Surrogate-model predictions for real and hypothetical materials (not calculations):

Compound	Method	Remark	Electron barrier [eV]
monolayer MoSSe (S side down) on Mo(100)	ML-r2SCAN+rVV10 with HSE06 band edges	this method failed a lab check	0.71
monolayer PtS2 on Ti(0001)	ML-r2SCAN+rVV10 with HSE06 band edges	this method failed a lab check	1.95
monolayer SnSe on Mg(10-10)	ML-r2SCAN+rVV10 with HSE06 band edges	this method failed a lab check	0.37
zirconium(0001)/bismuth selenide monolayer junction	ML-r2SCAN+rVV10 with HSE06 band edges	this method failed a lab check	-0.47
osmium(0001)/α-In₂Se₃ monolayer (octahedral indium down) junction	ML-r2SCAN+rVV10 with HSE06 band edges	this method failed a lab check	-0.21
silver(111)/tin disulfide monolayer junction	ML-r2SCAN+rVV10 with HSE06 band edges	this method failed a lab check	0.14
graphite/WSi₂N₄ monolayer junction	ML-r2SCAN+rVV10 with HSE06 band edges	this method failed a lab check	1.62
Ta₂Se/MoSSe monolayer (S side down) junction	ML-r2SCAN+rVV10 with HSE06 band edges	this method failed a lab check	0.12
cobalt disilicide (111)/bismuth oxybromide monolayer junction	ML-r2SCAN+rVV10 with HSE06 band edges	this method failed a lab check	0.07
monolayer Sb2Te3 on Ag(100)	ML-r2SCAN+rVV10 with HSE06 band edges	this method failed a lab check	-0.30
silver(110)/WSSe monolayer (S side down) junction	ML-r2SCAN+rVV10 with HSE06 band edges	this method failed a lab check	0.29
monolayer PdS2 on NiSi2(110)	ML-r2SCAN+rVV10 with HSE06 band edges	this method failed a lab check	0.68
nickel(100)/palladium disulfide monolayer junction	ML-r2SCAN+rVV10 with HSE06 band edges	this method failed a lab check	0.80
monolayer GaSe on TiTe2	ML-r2SCAN+rVV10 with HSE06 band edges	this method failed a lab check	1.58
niobium nitride (100)/molybdenum disulfide monolayer junction	ML-r2SCAN+rVV10 with HSE06 band edges	this method failed a lab check	0.26
zinc(101̄0)/gallium(II) sulfide monolayer junction	ML-r2SCAN+rVV10 with HSE06 band edges	this method failed a lab check	0.74
tin(100)/tin monoxide monolayer junction	ML-r2SCAN+rVV10 with HSE06 band edges	this method failed a lab check	1.79
iridium(100)/hafnium diselenide monolayer junction	ML-r2SCAN+rVV10 with HSE06 band edges	this method failed a lab check	0.46
titanium nitride (110)/MoSi₂N₄ monolayer junction	ML-r2SCAN+rVV10 with HSE06 band edges	this method failed a lab check	-0.09
copper(100)/zirconium trisulfide monolayer junction	ML-r2SCAN+rVV10 with HSE06 band edges	this method failed a lab check	0.25
nickel monoaluminide (110)/platinum ditelluride monolayer junction	ML-r2SCAN+rVV10 with HSE06 band edges	this method failed a lab check	0.86
vanadium ditelluride/lead iodide monolayer junction	ML-r2SCAN+rVV10 with HSE06 band edges	this method failed a lab check	0.61
zirconium silicon telluride/tin diselenide monolayer junction	ML-r2SCAN+rVV10 with HSE06 band edges	this method failed a lab check	0.24
AuIn₂(111)/platinum disulfide monolayer junction	ML-r2SCAN+rVV10 with HSE06 band edges	this method failed a lab check	0.81
palladium(110)/molybdenum ditelluride monolayer junction	ML-r2SCAN+rVV10 with HSE06 band edges	this method failed a lab check	0.85
platinum ditelluride/lead iodide monolayer junction	ML-r2SCAN+rVV10 with HSE06 band edges	this method failed a lab check	0.13
zirconium nitride (100)/lead iodide monolayer junction	ML-r2SCAN+rVV10 with HSE06 band edges	this method failed a lab check	0.45
molybdenum(110)/WSSe monolayer (S side down) junction	ML-r2SCAN+rVV10 with HSE06 band edges	this method failed a lab check	0.62
scandium(101̄0)/platinum disulfide monolayer junction	ML-r2SCAN+rVV10 with HSE06 band edges	this method failed a lab check	1.87
monolayer GaSe on Cd(0001)	ML-r2SCAN+rVV10 with HSE06 band edges	this method failed a lab check	0.51
copper(110)/molybdenum diselenide monolayer junction	ML-r2SCAN+rVV10 with HSE06 band edges	this method failed a lab check	0.59
ruthenium aluminide (110)/platinum diselenide monolayer junction	ML-r2SCAN+rVV10 with HSE06 band edges	this method failed a lab check	1.11